Surrogate-model predictions

Formula  Theory  Remark  Work of separation [J/m²]
CaAg (001) (Cmcm)/ScB2 (11-20) (P6/mmm)  ML-estimated r2SCAN+rVV10  -  2.4
I4/mcm Mo2B(211) on Fm-3m PbS(110)  ML-estimated r2SCAN+rVV10  this method failed a lab check: work of separation  2
Im-3m W(110) on Pm-3m HoMg(100)  ML-estimated r2SCAN+rVV10  -  3.2
Pm-3m HfIr3(100) on R-3m SrZrN2(10-14)  ML-estimated r2SCAN+rVV10  this method failed a lab check: work of separation  2.1